Values estimated by a neural network for real and hypothetical materials (not first-principles results)

With ML-DFT (r2SCAN), we obtain for a Zr2Ir6Si(10-10) slab (space group P63/mcm) a surface energy of 2.5 J/m².
Calculations on a HfCoCuAl(211) slab (space group F-43m) with ML-DFT (r2SCAN) yield a surface energy of 2.2 J/m².
Calculations on an YAgS4(001) slab (space group P4/nbm) with ML-DFT (r2SCAN) yield a surface energy of 0.5 J/m².
With ML-DFT (r2SCAN), we obtain for the (102) surface of Fe3Pd2Ir3 (space group P4/mmm) a surface energy of 2.3 J/m².